Estimates for ideal, clean interfaces

cubic BAs(110) on monoclinic BiVO4(11-1) by estimated r2SCAN+rVV10 -> interfacial work of separation 1.3 J m⁻²
hexagonal BN(0001) on benitoite-type BaTiSi3O9(0001) by estimated r2SCAN+rVV10 -> interfacial work of separation 0.4 J m⁻²
P63/mmc Mg(10-10) on P-3m1 CaZn2As2(10-11) by estimated r2SCAN+rVV10 (remark: this method failed a lab check: work of separation) -> interfacial work of separation 0.8 J m⁻²
CuAu(101)/Sr-ended SrHfO3(010) (orthorhombic perovskite type) interface by estimated r2SCAN+rVV10 (remark: this method failed a lab check: a work of adhesion's change between two substrates) -> interfacial work of separation 0.9 J m⁻²